Values estimated by a neural network for known or invented materials (not simulated directly):

With ML-DFT-HSE06, we obtain for Al replacing Ti in TiGeO₄ in Cmmm (remark: further charges may be stable) a charge-state transition level (0/-) referenced to the VBM of 0.3 eV.